* ReRu on a-Al2O3: ML-r2SCAN (remark: a learned potential made the glass) work per unit area to separate the interface without relaxation 1.7 J/m2
* crystalline VN on amorphous HfO2: ML-r2SCAN (remark: a learned potential made the glass) work per unit area to separate the interface without relaxation 1.8 J/m2
* V3Zr on a-SiO2: ML-r2SCAN (remark: a learned potential made the glass) work per unit area to separate the interface without relaxation 2.7 J/m2
* AgSi on a-SiO2: ML-r2SCAN (remark: a learned potential made the glass) work per unit area to separate the interface without relaxation 0.3 J/m2
* Be3Pb on a-Al2O3: ML-r2SCAN (remark: a learned potential made the glass) work per unit area to separate the interface without relaxation 1.7 J/m2
* V3W on a-Al2O3: ML-r2SCAN (remark: a learned potential made the glass) work per unit area to separate the interface without relaxation 3.0 J/m2
* crystalline WZrN2 on a-HfO2, with 4.5 O/nm² at the interface: ML-r2SCAN (remark: a learned potential made the glass) work per unit area to separate the interface without relaxation 4.6 J/m2
* largely disordered AlPd on amorphous ZrO2: ML-r2SCAN (remark: a learned potential made the glass) work per unit area to separate the interface without relaxation 2.2 J/m2
* PdTi on a-ZrO2: ML-r2SCAN (remark: a learned potential made the glass) work per unit area to separate the interface without relaxation 3.3 J/m2
* Rh3Sn on a-ZrO2: ML-r2SCAN (remark: a learned potential made the glass) work per unit area to separate the interface without relaxation 1.1 J/m2
* crystalline Zn3ZrN4 on a-ZrO2: ML-r2SCAN (remark: a learned potential made the glass) work per unit area to separate the interface without relaxation 2.6 J/m2
* crystalline TiWN2 on a-HfSiO4, with 7 O/nm² at the interface: ML-r2SCAN (remark: a learned potential made the glass) work per unit area to separate the interface without relaxation 2.8 J/m2